* Cu5Si2S in Pmma, No. 51, silicon–sulfur anti-site defect pair, charge: 0: ML-r2SCAN formation energy of a pair of neighbouring anti-site defects 0.85 eV
* InP0.8125As0.1875/InP0.5As0.5 interface on InP(001): ML-HSE06 + SOC (remark: this method failed a lab check) valence band step from InAs0.5P0.5 to InAs0.1875P0.8125 -0.19 eV